Estimates, from a fitted model

For each compound: ML-estimated bandgap [eV]; ML-estimated modulus of rigidity [GPa]; ML-estimated incompressibility [GPa]
K<sub>2.55</sub>Na<sub>0.45</sub>YbSi<sub>2</sub>O<sub>7</sub> = 4.0, 38.8, 76
LiYS<sub>2</sub> = 3.6, 30.9, 50.0
ZnH5C2SN6Cl = 4.3, 9.5, 20.6
Sr<sub>0.97</sub>Ca<sub>0.03</sub>PbO<sub>3</sub> = 1.8, 53, 125
FeAs4 [C2/c] = 0.14, 86, 106
NdMn<sub>3</sub>SbO<sub>5</sub> = 1.9, 44.5, 94
Ba<sub>0.4</sub>Be<sub>0.6</sub>TiS<sub>3</sub> = 0.74, 27.7, 50.0
Ba<sub>3</sub>Bi<sub>2</sub>S<sub>6</sub> = 1.4, 21.6, 42.0
silicon(II) sulfide (SiS) = 1.7, 20.8, 28.2
KCaLaF<sub>6</sub> = 9.5, 28.6, 60
CsCrAs2S7 = 1.7, 10.5, 18.4
Cs<sub>5</sub>CeNi<sub>2</sub>N<sub>10.8</sub>Cl<sub>1.2</sub>O<sub>24</sub> = 3.0, 12.0, 26.3
SrZr(PS<sub>4</sub>)<sub>2</sub> = 2.5, 16.0, 29.0
BaCrCuS3 = 1.2, 32.5, 59
K<sub>2</sub>AgIBr<sub>2</sub> [#62] = 3.4, 7.6, 17.0
KSc(GeS3)2 = 2.5, 15.3, 27.1